# Predictions of a model fitted to DFT for possibly hypothetical materials

Calculations on CaMg2Ga6 (Immm) with ML-r²SCAN yield a Debye temperature of 337 K. Calculations on Rh4Ni3Ge (R-3m) with ML-r²SCAN yield a Debye temperature of 410 K. Calculations on CuPtAl2 (Cmcm) with ML-r²SCAN yield a Debye temperature of 343 K. Calculations on Mg3Au4Sn (P4/mmm) with ML-r²SCAN yield a Debye temperature of 171 K.